Surrogate-model predictions

ZnSe, substitutional Ti on the Zn sublattice diffusing with a Zn vacancy [-1], zinc-blende | ML-r2SCAN | hopping barrier for long-range diffusion 1.56 eV
wurtzite AlN [P63mc], complex of the Si-on-Al substitution and one In atom in place of a host Al atom at nearest-neighbour separation | ML-predicted HSE06 | E_B (neutral) 0.17 eV